In place of calculations or measurements, all entries below give a machine-learned model's estimate of what the named method would yield. Some random noise has been added.

Within ML-predicted HSE06, the binding energy (positive if they attract) (between neutral defects) for an interstitial vanadium atom adjacent to a Ru substitutional in diamond cubic elemental silicon (Fd-3m) comes to 2.0 eV.
The neutral-interstitial binding energy that ML-predicted HSE06 assigns to a cluster of one P substituted next to a vacancy in diamond cubic Si (Fd-3m) with an extra Fe atom between lattice sites attached is 3.9 eV.
Checked the ML-predicted HSE06 pairing energy (energy released on pairing) for neutral pair from neutral constituents for a Zr-for-Ge substitution next to the Hf interstitial in zinc-blende SiGe (ordered arrangement of the alloy atoms) and got 2.4 eV.
[ML-predicted HSE06] The binding energy (positive if they attract) (between neutral defects) for the W_i–H_Si complex in diamond cubic silicon (Fd-3m, cubic) is about 2.7 eV.
The entry for a selenium–indium defect pair (Se_Ge–In_Si) in zinc-blende Si0.5Ge0.5 (#216, alloy in an ordered configuration) records the ML-predicted HSE06 complex binding energy (isolated defects minus complex) for neutral defects as 1.9 eV.
With the ML-predicted HSE06 functional, the binding energy E_b (neutral defects, positive if bound) for the Sr-Cr pair (Sr_Si–Cr_i) in Si works out to 2.88 eV.
The table lists the ML-predicted HSE06 binding energy E_b (neutral pair from neutral constituents, isolated defects minus complex) for the gold-tungsten pair (Au_i–W_Si) in zincblende SiGe (atomically ordered alloy) as about 3.21 eV.
For interstitial Ni paired with interstitial Nb in Ge (germanium), the pairing energy for neutral pair from neutral constituents (isolated defects minus complex) at the ML-predicted HSE06 level of theory is about 1.06 eV.
In this work, the binding energy (positive if they attract) (between neutral defects) for a defect pair of a Cr interstitial defect and a substitutional H impurity at the Ge site in zincblende Si0.5Ge0.5 (atomically ordered alloy) at the ML-predicted HSE06 level is 2.3 eV.
Here the interstitial detachment energy (cost of moving the added interstitial far from the cluster, all species neutral) for a vacancy with one Te on neighbouring lattice sites in germanium after capturing a single Na interstitial is given by ML-predicted HSE06 as 1.5 eV.
